Estimates from a network trained on simulations for real and hypothetical materials.

Compound & Symmetry & Case & Functional & Migration energy ΔEm [eV] \\
\hline
MnZr & Cmcm & Zr migration by the interstitial mechanism, path: the easiest & ML-r2SCAN on a learned potential's paths & 0.56 \\